Machine-learning estimates, not calculations

- alpha-Al2O3 (R-3c), zinc substituting for aluminum beside indium replacing an aluminum atom: ML-estimated HSE06 (remark: shallow levels aren't counted) transition level above valence band (0/-1) 1.07 eV
- HfSiO4 (I41/amd), complex of molybdenum in place of one silicon atom and strontium replacing a hafnium atom: estimated HSE06 (remark: shallow levels aren't counted) 0/-1 thermodynamic level (from VBM) 3.73 eV
- monoclinic HfO2, extra O atom between lattice sites next to Lu occupying one Hf site: ML-HSE06 (remark: shallow levels aren't counted) energy of the +1/0 transition above the valence band top 1.19 eV
- wurtzite AlN, Mg on Al's site next to Na on Al's site: surrogate HSE06 (remark: shallow levels aren't counted) +1/0 ionization level above the VBM 0.35 eV